Rough figures, taken from calculations and perturbed at random.

For Se for Si in plane 1 (site 1, with 4 Si as neighbours) at a contact of amorphous Ni0.50Si0.50 on Si, sample 3, the E_seg (bulk → site) at the approximate r2SCAN (Ansatz, on VASP's structure) level of theory is -1.60 eV.
In the case of diffusion of aluminum-site scandium via aluminum vacancies in Al2O3 (C2/m, No. 12, θ-phase, triply negative), the energy of the highest saddle point for an impurity jump from approximate r2SCAN is 1.35 eV.
The entry for the tin-phosphorus pair (Sn_In–P_In) in InP records the approximate HSE06 Eb for P_In^{0} + Sn_In^{+} ⇌ (P_In–Sn_In)^{+} (> 0 is attractive) as 0.1 eV.
The table lists the approximate HSE06 Eb for neutral defects (> 0 is attractive) for the germanium-arsenic pair (Ge_Si–As_Si) in alpha-quartz SiO2 as -0.26 eV.
Next is the oxygen-oxygen pair (O_i–O_i) in Ge, where approximate r2SCAN puts the Eb for O_i^{0} + O_i^{0} ⇌ (O_i–O_i)^{0} (> 0 is attractive) at about 0.52 eV.
For the vacancy-fluorine pair (V_O–F_O) in cubic Y2O3 (Ia-3, No. 206), the Eb for neutral defects (> 0 is attractive) at the approximate HSE06 level of theory is -0.05 eV.
At the approximate r2SCAN level, the E_rel (substitutional, Si atomic layer 3, main interface site = 0) for zinc substituted for germanium or silicon at the interface of Si0.5Ge0.5 grown on Si(110) (1.19×10¹⁴ per cm²) (remark: the alloy is an ordered stand-in) is 0.4 eV.
Result for the oxygen-tantalum pair (O_i–Ta_Hf) in ordered Hf0.5Zr0.5O2 (Pc, No. 7, an ordered alloy), approximate r2SCAN level, transition level (-/+) above Ev: 1.65 eV.
Entry for bismuth substituted for germanium or silicon at the interface of Si0.5Ge0.5 grown on Si(110) (1.19×10¹⁴ per cm²) (remark: the alloy is an ordered stand-in): approximate HSE06 E_seg (relative to bulk Si0.5Ge0.5) = about -0.04 eV.
